Machine-learning estimates, not calculations

| compound | functional | remark | work of separation [J/m²] |
|---|---|---|---|
| rutile-type RuO2(100) grown on tetragonal NbAs(103) | ML-estimated r²SCAN+rVV10 | - | 1.66 |
| tetragonal K2MgH4(001) grown on hexagonal MoSe2(0001) | ML-estimated r²SCAN+rVV10 | - | 0.29 |
| K2NiF4-type Ba2ZrS4(001) grown on cubic NaCl(100) | ML-estimated r²SCAN+rVV10 | - | 0.33 |
| orthorhombic Pd3Te2(110) grown on antifluorite Rh2P(111) | ML-estimated r²SCAN+rVV10 | - | 2.2 |
| tetragonal MgH2(110) grown on tetragonal PbF4(001) | ML-estimated r²SCAN+rVV10 | - | 3.66 |
| monoclinic TiO(20-1) grown on tetragonal V8N(100) | ML-estimated r²SCAN+rVV10 | - | 3.62 |
| cubic CoGa(110) grown on trigonal Ag2F(01-11) | ML-estimated r²SCAN+rVV10 | - | 1.9 |
| hexagonal close-packed Lu(0001) grown on orthorhombic FeAl3Si2(001) | ML-estimated r²SCAN+rVV10 | - | 3.25 |
| orthorhombic Fe3Al2Si4(010) grown on cubic HfO2(110) | ML-estimated r²SCAN+rVV10 | this method failed a lab check: work of separation | 2.56 |
| TaN(10-10) (P-62m) grown on orthorhombic LiC(101) | ML-estimated r²SCAN+rVV10 | this method failed a lab check: work of separation | 2.12 |
| R-3m LiRhO2(0001) on P63/mmc Sc2O2S(0001) | ML-estimated r²SCAN+rVV10 | - | 0.78 |
| B2 NdZn(100) grown on orthorhombic Nb5B6(010) | ML-estimated r²SCAN+rVV10 | - | 3.61 |
| Im-3m Li(110) on I41/amd LuPO4(100) | ML-estimated r²SCAN+rVV10 | this method failed a lab check: work of separation | 1.01 |
| P63/mmc Ti(0001) on R-3m RbTbSe2(10-14) | ML-estimated r²SCAN+rVV10 | this method failed a lab check: work of separation | 1.5 |
| tetragonal NbRu(101) grown on body-centered cubic K(110) | ML-estimated r²SCAN+rVV10 | - | 1.15 |
| cubic ScSb(100) grown on cubic CaTe(100) | ML-estimated r²SCAN+rVV10 | this method failed a lab check: work of separation | 0.36 |
| tetragonal WSi2(001) grown on cubic Sc2O3(100) | ML-estimated r²SCAN+rVV10 | this method failed a lab check: work of separation | 1.72 |
| hexagonal Zr5Si3(10-10) grown on cubic LaZn(100) | ML-estimated r²SCAN+rVV10 | - | 2.9 |
| R-3m PdCoO2(0001) on F-43m GaSb(110) | ML-estimated r²SCAN+rVV10 | this method failed a lab check: work of separation | 3.07 |
| P-6m2 InSe(0001) on P-3m1 MgCl2(0001) | ML-estimated r²SCAN+rVV10 | - | 0.15 |
| tetragonal Zn3P2(001) grown on tetragonal NdOBr(001) | ML-estimated r²SCAN+rVV10 | - | 0.38 |
| tetragonal CuAl2(110) grown on D03-ordered Fe3Al(110) | ML-estimated r²SCAN+rVV10 | - | 3.08 |
| hexagonal Ti(0001) grown on tetragonal Bi2O2Se(112) | ML-estimated r²SCAN+rVV10 | this method failed a lab check: work of separation | 4.61 |
| tetragonal VNi3(101) grown on rhombohedral KDyS2(0001) | ML-estimated r²SCAN+rVV10 | this method failed a lab check: work of separation | 0.55 |